Read every value below as a machine-learned estimate of what the stated method would give, not as a calculation or measurement. Some random noise has been added.

The surrogate HSE06 value of the neutral-pair binding energy for a defect pair in ZrSiO4 with substitutional Na on the Zr site next to Be occupying one Si site is 1.3 eV.
The surrogate HSE06 neutral complex binding energy for a single Al atom replacing Zn immediately neighbouring the Pd-on-Zn substitution in zinc-blende ZnS is about 1.1 eV.
The pair binding energy (energy of the isolated neutral defects minus that of the neutral pair) that surrogate HSE06 assigns to the Ni interstitial next to a single W atom replacing Hf in monoclinic HfO2 is 3.6 eV.
Surrogate HSE06 | fluorite CaF2 containing P occupying one Ca site and substitutional Te on the F site as nearest neighbours | complex binding energy (sum of the two neutral formation energies minus that of the neutral pair) | 7.1 eV
For the nearest-neighbour configuration of an interstitial Ti atom and a single Hf interstitial in wurtzite ZnO, we find the surrogate HSE06 binding energy (drop in energy from two distant neutral defects to one neutral pair) to be -0.09 eV.
Question: For the 1NN complex of the Cu_Mo substitutional defect with a vacancy left by a missing Se atom in monolayer MoSe2, what is the neutral binding energy (referenced to the two isolated neutral defects, positive if pairing is favoured) in surrogate HSE06? Answer: 2.4 eV.
The value we adopt for the surrogate HSE06 pairing energy (isolated neutral defects minus neutral pair, positive if bound) of the nearest-neighbour configuration of Cu at an interstitial site and substitutional Co in C (Fd-3m) is about 5.0 eV.
Surrogate HSE06 predicts the binding energy (cost of moving the two defects far apart, all species neutral) for C occupying one S site and the Sr_W substitutional defect in adjacent positions in the monolayer WS2 lattice to be 0.93 eV.
With the surrogate HSE06 functional, the binding energy (neutral pair relative to its separate neutral parts, positive if bound) for a pair of adjacent defects in SnO2 (P42/mnm) comprising substitutional Y on the Sn site and Br substituting for O works out to 3.1 eV.
According to surrogate HSE06, the binding energy (drop in energy from two distant neutral defects to one neutral pair) for the nearest-neighbour configuration of one Cl atom in an interstitial position and interstitial Na in InP equals about 1.1 eV.
Density functional theory with surrogate HSE06 puts the defect-pair binding energy (all species neutral, positive for attraction) for the nearest-neighbour pair of one Br atom in place of a host O atom and La at a site normally held by Ga in Ga2O3 at -0.06 eV.
The short answer is that the surrogate HSE06 complex binding energy (sum of the two neutral formation energies minus that of the neutral pair) for a single Co interstitial with Co on the Ge sublattice as its nearest neighbour in GeO2 (P42/mnm) is 3.7 eV.
The short answer is that the surrogate HSE06 binding energy (drop in energy from two distant neutral defects to one neutral pair) for bixbyite Y2O3 with an interstitial Au atom sitting right next to Te at a site normally held by O is 0.8 eV.
For the pair stabilization energy (energy saved by combining two neutral defects into a neutral complex) for the Sc_i defect adjacent to substitutional Li on the W site in WSe2 (P63/mmc), the surrogate HSE06 value is 4.3 eV.
For the neutral binding energy (referenced to the two isolated neutral defects, positive if pairing is favoured) of the nearest-neighbour configuration of an interstitial Pt atom and Sb substituting for O in LaAlO3 (R-3c), surrogate HSE06 yields about 4.1 eV.
The surrogate HSE06 result for the neutral-pair binding energy of Li occupying one Ge site and an empty Ge lattice site on neighbouring sites in rutile GeO2 is -0.9 eV.
Estimated binding energy (separated minus paired, all defects neutral) for the W-on-Y substitution with a single Ge atom replacing Y as its nearest neighbour in bixbyite Y2O3 (surrogate HSE06): 1.41 eV.
For reference, the surrogate HSE06 defect-pair binding energy (all species neutral, positive for attraction) for one Zn atom in an interstitial position and an interstitial Ag atom side by side in Cu2O (Pn-3m) is 2.25 eV.
